Estimated by a model fitted to DFT

Fm-3m Fe3Al(110) on P4/nmm PrOI(001) was studied in ML-predicted r2SCAN+rVV10 (remark: this method failed a lab check: work of separation), where its interfacial work of separation equals 0.35 J/m^2.
a film of TbMg(100) on FeAl3Si2(001) was studied in ML-predicted r2SCAN+rVV10, where its interfacial work of separation equals 3.15 J/m^2.
a film of Ti5Te4(100) on WN(0001) was studied in ML-predicted r2SCAN+rVV10, where its interfacial work of separation equals 1.87 J/m^2.
Within ML-predicted r2SCAN+rVV10, Cmcm HfGe2(021) on P63/m Nb3S4(10-10) is found to have an interfacial work of separation of 1.7 J/m^2.
Within ML-predicted r2SCAN+rVV10, a film of CaAg(111) on Pt(111) is found to have an interfacial work of separation of 3.34 J/m^2.
Within ML-predicted r2SCAN+rVV10, a film of NbAs(001) on TiGa3(112) is found to have an interfacial work of separation of 3.78 J/m^2.
a film of RuAl(100) on Hf2S(10-12) was studied in ML-predicted r2SCAN+rVV10, where its interfacial work of separation equals 5.31 J/m^2.
Within ML-predicted r2SCAN+rVV10, a film of CaTiO3(100) on GdTaO4(001) is found to have an interfacial work of separation of 1.62 J/m^2.
a film of KO(111) on NiBr2(0001) was studied in ML-predicted r2SCAN+rVV10, where its interfacial work of separation equals 0.31 J/m^2.
a film of TaB2(10-11) on YZn(111) was studied in ML-predicted r2SCAN+rVV10, where its interfacial work of separation equals 2.84 J/m^2.
a film of ZrB2(0001) on K3Sb(0001) was studied in ML-predicted r2SCAN+rVV10 (remark: this method failed a lab check: work of separation), where its interfacial work of separation equals 1.02 J/m^2.
a film of Ti3InN(100) on NbAs(101) was studied in ML-predicted r2SCAN+rVV10, where its interfacial work of separation equals 3.12 J/m^2.